Estimates, from a fitted model

Columns: ML-estimated formation enthalpy [eV/atom]; ML-estimated Debye characteristic temperature [K]; ML-estimated point of fusion [kelvins]
As₃O₉Pr = -2.0 387 1254
S₆SrV₂ = -1.1 264 1225
CeIN = -1.8 205 1514
O₇Sr₄Te (No. 216) = -2.7 412 2289
Re6NiO13 = -1.6 460 1718
Eu₂K = -0.01 110 778
InPd₆ = -0.28 266 1587
Sb₂.₉₅As₀.₀₅Rh = -0.35 273 1258
KBrCl2O2 (Pca21) = -0.75 160 337
CdCs₃H₇Sr = -0.34 184 745
Rh₀.₆₇S₁.₈Te₀.₂ = -0.47 368 1268
Al₂FeGe = -0.25 450 1208
Ba2C = -0.02 132 1120
Zr2Al2O7 = -3.6 719 2247
FeSc = -0.16 391 1512
SrMgGe2O6 = -2.6 467 1653
Cl₆Cs₄Hg = -1.9 108 738
NaTe = -0.8 170 820
Ag₂FeSnTe₄ = -0.14 160 869
Ge₃Ru = -0.20 374 1297
Rb₀.₉₅Cs₀.₀₅F = -2.9 222 1026
CuLiS = -0.9 399 1259
AsAuI₆ = -0.10 102 439
YScS3 = -2.3 349 1700
RbTl3Se2 = -0.61 109 811
PdW = -0.02 372 2193
Br₃CuNa = -1.0 140 622
Ga₂Pd = -0.51 247 976
Ge₃I₂Mg₇O₁₂ = -2.5 426 1831
BeF₄Mg = -3.7 570 1118
Ba3(BiO3)2 = -2.2 223 1459
Ce₀.₇₁Y₀.₂₉ (No. 166) = -0.07 145 943